To the reader: each result here is what a machine-learned model estimates the named functional would give, not a calculation or measurement. Some random noise has been added.

As for the (Ga_Hf + Zr_i) complex in ordered Hf0.5Zr0.5O2 (Pc, no. 7, ordered alloy), the binding energy of the complex (neutral defects, positive if bound) with ML-estimated HSE06 comes out at 6.8 eV.
Note on a layer of Co (0001) on a substrate of ZrO$_{2}$ ($\bar{1}$11) (baddeleyite structure) with 3.4e14 atoms/cm² of Cl sandwiched between them (remark: not checked against measurements): interfacial work of separation with ML-estimated r²SCAN is 0.1 J/m^2.
The value we adopt for the ML-estimated r²SCAN interface segregation energy (referenced to the dopant inside the semiconductor, negative if the best interface site attracts it) of the Lu$_{3}$Si$_{5}$/Ge (100) heterointerface hosting Ga on a host lattice site (remark: an idealized interface) is about -0.8 eV.
We consider Co at an interstitial site paired with Re on a lattice site in α-Ge, for which the ML-estimated HSE06 binding energy (positive means attraction) for neutral pair from neutral constituents is 1.3 eV.
This section concerns interstitial sulfur complexed with gallium at the germanium position (S_i–Ga_Ge) in tetragonal GeO2, whose binding energy Eb (neutral defects, energy cost of separating the pair) in ML-estimated HSE06 is 1.6 eV.
In the case of a vacancy of Si next to interstitial Ag in ZrSiO4 (I41/amd), the pairing energy (neutral pair from neutral constituents, positive = bound) from ML-estimated HSE06 is about 9.43 eV.
Checked the ML-estimated HSE06 binding energy (positive if they attract) (between neutral defects) for a P–C defect pair (P<sub>O</sub>–C<sub>O</sub>) in monoclinic zirconium oxide (P2<sub>1</sub>/c) and got 2.8 eV.
The ML-estimated r²SCAN functional places the segregation energy (negative when the best interface site is more stable than a site inside the semiconductor) for B substituting for Si at the plane of contact between Ta (bcc) and Si (110) (remark: an idealized interface) at about -0.6 eV.
[ML-estimated HSE06] The overall cluster binding energy (all species neutral, positive when more stable than the fully separated parts) for a vacancy whose nearest neighbours include one In and one Ga in diamond-cubic Ge (Fd-3m) is 2.10 eV.
Estimated association energy (positive if bound) for neutral defects for the zirconium–titanium complex (Zr_Ge–Ti_i) in germanium (Ge) (ML-estimated HSE06): 2.2 eV.
The binding energy of the complex for neutral pair from neutral constituents (energy released on pairing) that ML-estimated HSE06 assigns to the complex formed by Cd on the Ge site and a Zr interstitial defect (Cd_Ge–Zr_i) in rutile GeO2 is about 5.8 eV.
ML-estimated r²SCAN | MgF$_{2}$ (101) (rutile type) covered first with S at an areal density of 3.0 nm^-2 and then with CuPd (110) (remark: not checked against measurements) | relaxed work of adhesion | 0.2 J/m^2
In the case of one Hf atom in an interstitial position at the boundary between Si (111) and a film of CoSi$_{2}$ (remark: an idealized interface), the bulk-to-interface transfer energy (dopant energy at the best interface site minus that in the semiconductor) from ML-estimated r²SCAN is -2.0 eV.
The E_b for neutral defects (energy cost of separating the pair) obtained with ML-estimated HSE06 for a tungsten interstitial defect next to a silver interstitial defect in zinc-blende CdTe (#216) is about 1.0 eV.
With ML-estimated r²SCAN, the interfacial segregation energy (energy at the preferred interface site, taking the semiconductor interior as zero) for an interstitial F atom at the plane of contact between Nb$_{3}$In and Si (111) (remark: an idealized interface) is -1.36 eV.
